Q: What does ML-r2SCAN+rVV10 give for Imm2 Cu2GeTe3(121) on F-43m AlSb(111)B (remark: this method failed a lab check)?
A: The ideal work of separation (W_sep) is 1.16 J m-2.

Task: estimate the ML-r2SCAN+rVV10 result for Pt₃Si(110) deposited on GeSb₂Te₄(0001) (remark: this method failed a lab check).
Answer: ideal work of separation (W_sep) 1.19 J m-2